Surrogate-model predictions

| Formula | Method | Ideal work of separation [J m-2] |
|---|---|---|
| SrCN₂(01-12) (R-3m)/RuAs₂(010) (Pnnm) | surrogate r²SCAN+rVV10 | 0.7 |
| Hf₂Ge(101) (I4/mcm)/Y₂BiO₂(103) (I4/mmm) | surrogate r²SCAN+rVV10 | 1.7 |